Machine-learning estimates, not calculations

Ag(111) coating on Si-terminated La2SiO5(010) (X1 oxyorthosilicate type) by surrogate r2SCAN+rVV10 (remark: this method failed a lab check: a work of adhesion's change between two substrates) => interfacial cleavage energy 0.68 J/m^2
Zr5Si3(0001) [P6_3/mcm] grown on Rh(111) [Fm-3m] by surrogate r2SCAN+rVV10 => work of separation (WoS) 4.8 J/m^2
ThNi2(0001) [P6/mmm] grown on W(100) [Im-3m] by surrogate r2SCAN+rVV10 => work of separation (WoS) 5.59 J/m^2
YAg(110) [Pm-3m] grown on CuCrO2(11-20) [R-3m] by surrogate r2SCAN+rVV10 (remark: this method failed a lab check: work of separation) => work of separation (WoS) 2.68 J/m^2
Fm-3m Cs2GeF6(110) on Fm-3m KCl(110) by surrogate r2SCAN+rVV10 => work of separation (WoS) 0.38 J/m^2
Y2BiO2(103) [I4/mmm] grown on KPrO2(10-14) [R-3m] by surrogate r2SCAN+rVV10 (remark: this method failed a lab check: work of separation) => work of separation (WoS) 0.72 J/m^2
Ti3SiC2(0001) [P6_3/mmc] grown on Li2CeP2(0001) [P-3m1] by surrogate r2SCAN+rVV10 (remark: this method failed a lab check: work of separation) => work of separation (WoS) 2.4 J/m^2
YSi(001) [Cmcm] grown on PtCoO2(0001) [R-3m] by surrogate r2SCAN+rVV10 => work of separation (WoS) 5.04 J/m^2